Machine-learning estimates, not calculations

When a Pm3̄m ZrRu(100)/P6̄m2 GaSe(0001) stack is calculated with surrogate r2SCAN+rVV10 (remark: this method failed a lab check: work of separation), the work of separation is 2.12 J/m².

We ran surrogate r2SCAN+rVV10 on a P6₃/mmc Ta₃AlC₂(0001)/R3̄c InF₃(0001) stack (remark: this method failed a lab check: work of separation) and found that its work of separation is 2.59 J/m².

We ran surrogate r2SCAN+rVV10 on an I4₁/amd LuPO₄(100)/Fm3̄m ThO₂(111) stack and found that its work of separation is 0.96 J/m².

We ran surrogate r2SCAN+rVV10 on Fd-3m MgCu2(110) on Pbam Pb3O4(100) (remark: this method failed a lab check: work of separation) and found that its work of separation is 2.38 J/m².